Neural-network predictions for materials that may not exist.

With ML-r²SCAN, we obtain for Sc17Po7Ge7SbTe3 (R-3m) a mean linear CTE at 300 K of 12 10⁻⁶/K.